Estimates for ideal, clean interfaces

Formula & Method & Work of separation [J m⁻²] \\
\hline
fcc Pd(110)/cubic MgPd(111) stack & ML-predicted r2SCAN+rVV10 & 3.8 \\
tetragonal ZrAl3(001)/cubic ScPd3(111) stack & ML-predicted r2SCAN+rVV10 & 3.6 \\